Learned estimates of DFT results for possibly hypothetical materials:

Compound; Symmetry; Functional; High-frequency edge of the phonon DOS [cm-1]
MnCa2S3; P-3m1, No. 164; ML-r2SCAN+rVV10; 352
TiPtAgS4; Cm, No. 8; ML-r²SCAN; 388
CsCd2GaTe4; I-42m; ML-r2SCAN+rVV10; 216
C32H34N4O6; P-1; ML-r²SCAN; 3329
HoPSe; Pnma, No. 62; ML-r²SCAN; 374
MgCo2O4; Fd-3m; ML-r²SCAN; 740
AlBe2O2N; P-3m1, No. 164; ML-r²SCAN; 1045
Ba2Ag2ZrTe5; C2/m; ML-r2SCAN+rVV10; 188
gallogermanate bromide sodalite (Ga3Na4Ge3O12Br); -; ML-r2SCAN+U; 879
Sr3PAs; Pnma, No. 62; ML-r²SCAN; 271
CoGeF6; P-31c, No. 163; ML-r2SCAN+U; 681
W4Cu3CoAl4K2O22; P2_1/c, No. 14; ML-r²SCAN; 979
SnHf3Rb8Te4O24; P-1, No. 2; ML-r²SCAN; 830
TiV2O7; Cc; ML-r2SCAN+U; 1070
GaZn2CuSe4; I-42m, No. 121; ML-r2SCAN+rVV10; 262
AuEr; P4/nmm, No. 129; ML-r²SCAN; 137
Au3AcO6; C2/m, No. 12; ML-r²SCAN; 691
TiSc2Na2S6; P-31m, No. 162; ML-r²SCAN; 382
C8H20AlNO; P-1, No. 2; ML-r²SCAN; 3221
Mg2LuSbO6; R3, No. 146; ML-r2SCAN+U; 731
Cs2Te; P21/c; ML-r2SCAN+rVV10; 123
ordered Mg0.25Cd0.25Zn0.5Te; P1, No. 1; ML-r2SCAN+rVV10; 273
CH4V(CH3)O(PO4); P2_1, No. 4; ML-r2SCAN+U+rVV10; 3357
GaSm2C3; P-3m1, No. 164; ML-r²SCAN; 1408
UOF3; P4_2/mnm, No. 136; ML-r2SCAN+rVV10; 828
Eu2Mg2O5; R-3c, No. 167; ML-r²SCAN; 664
PbCuZnO3; P1, No. 1; ML-r²SCAN; 634
Ti2NbC3; P-3m1; ML-r²SCAN; 741
AlZn2AgPo4; I-42m, No. 121; ML-r²SCAN; 302
NiRuP; P1, No. 1; ML-r²SCAN; 436
HfAgAs; P-62m; ML-r²SCAN; 228
RbIO4; Pnma; ML-r²SCAN; 871